Approximate values: calculated results with some random noise added.

Going by approximate r²SCAN+rVV10 with HSE06 band edges, the CBO (HfSSe − WTeS) for HfSSe on WTeS should be about -0.5 eV.
The maximum saddle-point energy of jumps in which the solute moves that approximate HSE06 assigns to S migration by the vacancy mechanism in BN (F-43m, zinc-blende, on N's site, paired with a vacancy of N, charge +2) is about 5.58 eV.
Result for S substituting for Ge or Si at the Ge/Si(001) heterointerface (at a coverage of 1.69 × 10¹⁴ atoms cm⁻²), approximate r²SCAN level, E(impurity at interface) − E(impurity in bulk Si): 0.1 eV.
In the approximate HSE06 description of Mg in place of Ge or Si at the interface of Si0.5Ge0.5 on Ge(001) (1.55×10¹⁴ per cm²) (remark: the alloy is an ordered stand-in), the dopant energy at the interface relative to that in bulk Si0.5Ge0.5 is about -0.43 eV.
For the VBO (MoSi2N4 − ZrNBr) for ZrNBr on MoSi2N4 (remark: this method failed a lab check: barrier for holes), the approximate r²SCAN+rVV10 with HSE06 band edges value is about 0.87 eV.
Approximate HSE06 predicts the binding energy (Al_Si′ + Si_N′ → (Al_Si–Si_N)′′, isolated defects minus complex) for the (Al_Si + Si_N) complex in beta-trisilicon tetranitride (P63/m) to be -0.7 eV.
Checked the approximate r²SCAN+rVV10 with HSE06 band edges n-type Schottky barrier for Pm-3m LaMg(110) on P-4m2 HgCdTe2(100) [zincblende (110)] (remark: this method failed a lab check: a barrier's change between two metals on one substrate) and got -0.4 eV.
The E(impurity at interface) − E(impurity in bulk Si) for Ga substituting for Ge or Si at the Ge/Si(110) heterointerface (at a coverage of 1.59 × 10¹⁴ atoms cm⁻²), according to approximate HSE06, is -0.51 eV.
